These notes report only estimates from a machine-learned model of what the named methods would give, not calculations or measurements. Some random noise has been added.

Our ML-estimated HSE06 estimate of the total vacancy-dopant binding energy for the vacancy-dopant cluster BSi2V in diamond-cubic Ge (Fd-3m) (remark: all defects neutral) is -0.1 eV.
If ML-estimated HSE06 is used for an interstitial W atom trapped by the Te2V cluster in Ge, the resulting neutral-interstitial binding energy is about 2.26 eV.
Here the binding energy (positive if they attract) (between neutral defects) for the (O_Ge–Sc_Ge) defect complex in zinc-blende GeSi (an ordered alloy) is given by ML-estimated HSE06 as 3.4 eV.
For reference, the ML-estimated HSE06 binding energy (positive means attraction) for neutral defects for the Re–La complex (Re(Ge)–La(Ge)) in diamond-cubic Ge (No. 227) is about 1.38 eV.
The ML-estimated HSE06 total binding energy (fully separated minus clustered, neutral charge states throughout) for the dopant-decorated vacancy Bi3SV in diamond cubic Si is 8.1 eV.
The table lists the ML-estimated HSE06 trap binding energy (last interstitial only, all species neutral, positive if trapped) for one W atom in an interstitial position bound to the Sn2V cluster in diamond cubic Si as 2.6 eV.
The predicted binding energy (positive if they attract) (between neutral defects) for the cadmium-cobalt pair (Cd_Si–Co_Ge) in zinc-blende Si₀.₅Ge₀.₅ (ordered alloy), using ML-estimated HSE06, is 0.44 eV.
Modelling interstitial Al attached to a vacancy with two S on neighbouring lattice sites in silicon with ML-estimated HSE06, one finds that the interstitial detachment energy (cost of moving the added interstitial far from the cluster, all species neutral) is 3.8 eV.
